All values below are estimates from a machine-learned model of what the named method would give, not calculations or measurements. Some random noise has been added.

Within the estimated HSE06 approximation, the neutral-state binding energy for bulk 2H-WS2 containing Se on the S sublattice and an extra vanadium atom between lattice sites as nearest neighbours takes the value 0.2 eV.
Next is the amorphous Lu0.8Nb0.2O1.7/Ge(001) heterointerface hosting a single Mg atom replacing Ge (remark: an idealized interface; a learned potential made the glass), where estimated r2SCAN puts the best-site segregation energy (interface minus semiconductor interior) at about -2.12 eV.
In the estimated HSE06 description of an extra Sc atom between lattice sites with an interstitial Ni atom as its nearest neighbour in zinc-blende ZnS, the neutral binding energy (referenced to the two isolated neutral defects, positive if pairing is favoured) is 1.55 eV.
Within estimated HSE06, the neutral-pair binding energy (positive when the pair is more stable than its separate neutral parts) for substitutional Re as a nearest neighbour of a monovacancy in germanium comes to 2.0 eV.
The entry for a pair of adjacent defects in Si (Fd-3m) comprising one Mg atom in place of a host Si atom and Li on a host lattice site records the estimated HSE06 neutral-pair binding energy as about 2.29 eV.
Q: What is the estimated HSE06 pair stabilization energy (energy saved by combining two neutral defects into a neutral complex) for W occupying one Y site immediately neighbouring the Ge-on-Y substitution in bixbyite Y2O3? A: 1.4 eV.
Going by estimated HSE06, the pair dissociation energy (energy needed to split the neutral pair into isolated neutral defects) for the Zr_Ca substitutional defect adjacent to a vacancy on the F sublattice in CaF2 (Fm-3m) should be -1.25 eV.
System: RuO2(100) (rutile structure) covered first with an amount of Cr equivalent to 3/4 ML and then with Ni(111) (remark: not checked against measurements); functional: estimated r2SCAN; relaxed work of separation: 3.9 J/m2.
